{"formula": "VIn7Cu6O18", "sg": "Pna2_1, no. 33", "xc": "ML-r²SCAN+U shifted to the HSE06 gap", "refractive index at 589 nm": 2.23}
{"formula": "Rb2NbCl6", "sg": "P1, no. 1", "xc": "ML-r²SCAN+rVV10 shifted to the HSE06 gap", "refractive index at 589 nm": 1.88}